Surrogate-model predictions

quartz (SiO2) (P3221, No. 154), substitutional phosphorus on the oxygen site neighboring substitutional phosphorus on the silicon site / surrogate HSE / complex binding energy (neutral pair from neutral constituents, positive means attraction): 4.78 eV